At the ML-HSE06 level, trigonal Ba3P2O2S6 (P-3m1) shows a formation energy of -1.77 eV/atom. At the ML-r2SCAN+rVV10 level, tetragonal LiTlSe (P4/nmm) shows a formation energy of -0.88 eV/atom. At the ML-r2SCAN level, a crystalline Ta3HfN4 gate electrode on a-Al2O3 (remark: a learned potential made the glass) shows a work of separation W_sep without relaxation of 1.04 J m⁻². At the ML-r2SCAN+rVV10 with HSE06 band edges level, R-3m BaGeF6(01-12) on P3221 SiO2(10-10) shows a valence band lineup (film measured from the substrate) of -1.22 eV. According to ML-RPBE, the (11-20) surface of La4Al4In4Ir5Pd5 (P-6m2) has a DFT-RPBE CO adsorption energy of -1.75 eV. According to ML-r2SCAN, a (10-12) slab of hexagonal Sc5Al3C (P63/mcm) has an electron work function of 3.45 eV. According to ML-r2SCAN+rVV10, rhombohedral Zn3Ga2Te2S4 (R-3m) has a direction-averaged phonon thermal conductivity of the isotopically pure crystal at 300 K from the Boltzmann transport equation with r2SCAN of 5.0 W/(m K). At the ML-r2SCAN level, orthorhombic ZnInSnS4 (Imma) shows a formation energy of -0.66 eV/atom. At the ML-r2SCAN with HSE06 band edges level, a calcium-on-titanium antisite defect in monoclinic CaMnTiN3 (C2/c) (remark: further charges may be stable) shows a (+/0) thermodynamic transition level above the valence band edge of 0.41 eV. According to ML-r2SCAN, Ge4O5N2 (I4cm) has a high-frequency dielectric constant of 3.20. At the ML model of a learned potential level, a-Ge0.25Sb0.07Se0.68 shows a dens. of 4.14 g/cm^3. According to ML-r2SCAN, cubic AgTe3 (Im-3m) has a formation energy of -0.01 eV/atom. According to ML-r2SCAN+rVV10, orthorhombic W2TeSe3 (Pbcm) (temperature: 300) has a direction-averaged phonon thermal conductivity of the isotopically pure crystal at 300 K from the Boltzmann transport equation with r2SCAN of 23.3 W/(m K). At the ML-r2SCAN+rVV10 level, a-As0.44Sb0.28Te0.28 (remark: a learned potential made the glass) shows a formation energy of 0.09 eV/atom. According to ML-r2SCAN, DyZr3N2 (P-42m) has a formation energy of -1.32 eV/atom. According to ML-r2SCAN, amorphous Si78Mg12Co10 oxide (remark: a learned potential made the glass) has a low-frequency dielectric constant of 4.86. According to ML-r2SCAN, a (0001) slab of rhombohedral ScInTe3 (R3m) has an ionisation energy of 5.44 eV. According to ML-r2SCAN+rVV10 with HSE06 band edges, the TiAl(101)/CaO(110) interface has an electron injection barrier of 1.32 eV. At the ML-r2SCAN level, tetragonal ScCuAl4 (I4/mmm) shows a ρ(300 K) of 10.6 μΩ cm. According to ML-HSE06, a (100) slab of monoclinic H11C7N2 (Cm) (from the bulk band edges) has an ionisation energy of 4.84 eV. According to ML-r2SCAN, cubic La2Sn2O7 (lanthanum stannate) (Fd-3m) (at 300 K) has a κ_lat without phonon-isotope scattering of 7.1 W/(m K). According to ML-r2SCAN, VTe2I2 (C2/m) has an ε_∞ (r2SCAN) of 8.3. According to ML-r2SCAN with HSE06's shift, amorphous Sb25As2Se53S20 (remark: a learned potential made the glass; this method failed a lab check) has an estimated Tauc bandgap E_g of 1.31 eV. According to ML-r2SCAN with HSE06 band edges, N on O's site in CaC2O2N2 (P21/m) (remark: further charges may be stable) has a (+/0) thermodynamic transition level above the valence band edge of 1.02 eV.